# Values estimated by a neural network for possibly hypothetical materials

monoclinic V3Co5Ni6Rh2 (C2/m), neutral Rh vacancy, Rh-rich
functional: ML-r2SCAN
defect formation energy: 2.1 eV

orthorhombic LiAuCdSiTe4 (Cmcm), neutral Au vacancy, Au-rich
functional: ML-r2SCAN
defect formation energy: 0.6 eV

cubic Fe20Si3B6 (Fm-3m), neutral B vacancy, B-rich
functional: ML-r2SCAN
defect formation energy: 1.3 eV

Y3Ge6N11 (P4bm), neutral Y vacancy, Y-rich
functional: ML-r2SCAN
defect formation energy: 9.6 eV

cubic LiRhIn2 (Fm-3m), neutral Li vacancy, Li-rich
functional: ML-r2SCAN
defect formation energy: 0.7 eV

monoclinic Hf5ZrN4 (C2/m), neutral Hf vacancy, Hf-rich
functional: ML-r2SCAN
defect formation energy: 2.7 eV

cubic MgZn3Te4 (P-43m), neutral Te vacancy, Te-rich
functional: ML-r2SCAN+rVV10
defect formation energy: 3.6 eV

YRh3Ga2 (P6/mmm), neutral Y vacancy, Y-rich
functional: ML-r2SCAN
defect formation energy: 4.2 eV

tetragonal RhGa4Al (I4/mcm), neutral Rh vacancy, Rh-rich
functional: ML-r2SCAN
defect formation energy: 3.0 eV

triclinic Ta3HgAs2O13 (P1), neutral O vacancy, O-rich
functional: ML-HSE06
defect formation energy: 1.1 eV

LaVN3 (C2/m), neutral N vacancy, N-rich
functional: ML-r2SCAN
defect formation energy: 0.1 eV

triclinic C20H15FN2O2 (P-1), neutral O vacancy, O-rich
functional: ML-r2SCAN
defect formation energy: 3.0 eV

hexagonal AlGaO3 (P63cm), neutral Ga vacancy, Ga-rich
functional: ML-r2SCAN
defect formation energy: 9.7 eV

KCdAlTe3 (Cm), neutral K vacancy, K-rich
functional: ML-r2SCAN+rVV10
defect formation energy: 3.0 eV

FrH2AsO4 (Fdd2), neutral H vacancy, H-rich
functional: ML-r2SCAN
defect formation energy: 3.2 eV

monoclinic Ba5Se5As2 (C2/m), neutral As vacancy, As-rich
functional: ML-r2SCAN+rVV10
defect formation energy: 1.1 eV